{"formula": "ordered Ba2.5Sr2.5BiP2", "sg": "No. 140", "xc": "ML-HSE06", "estimated energy gap [eV]": 0.00}
{"formula": "Li2O4PuRb2", "sg": "No. 12", "xc": "ML-HSE06", "estimated energy gap [eV]": 3.20}
{"formula": "TeO3", "sg": "Pna21", "xc": "ML-DD-RSH-CAM with spin-orbit coupling", "estimated energy gap [eV]": 4.17}
{"formula": "CaCrO6Te", "sg": "No. 2", "xc": "ML-HSE06", "estimated energy gap [eV]": 2.87}
{"formula": "Dy2O12W3", "sg": "No. 113", "xc": "ML-HSE06", "remark": "4f levels left out", "estimated energy gap [eV]": 5.86}
{"formula": "Ba2O8Ti3Y", "sg": "No. 123", "xc": "ML-HSE06", "estimated energy gap [eV]": 0.00}
{"formula": "LiCd2AlTe4", "sg": "Pmn21", "xc": "an ML model of an optimally tuned hybrid with spin-orbit coupling", "estimated energy gap [eV]": 2.71}
{"formula": "BeGeO5Sn", "sg": "No. 62", "xc": "ML-HSE06", "estimated energy gap [eV]": 4.30}
{"formula": "ordered Al0.5In0.5Zn0.5Hg0.5Sb2", "sg": "No. 115", "xc": "ML-HSE06", "estimated energy gap [eV]": 0.33}
{"formula": "Ge3NV5", "sg": "No. 193", "xc": "ML-HSE06", "estimated energy gap [eV]": 0.00}
{"formula": "Cl5DyNa2", "sg": "No. 62", "xc": "ML-HSE06", "remark": "4f levels left out", "estimated energy gap [eV]": 6.15}
{"formula": "In8SeO5Cl6", "sg": "Cm", "xc": "an ML model of an optimally tuned hybrid with spin-orbit coupling", "estimated energy gap [eV]": 2.90}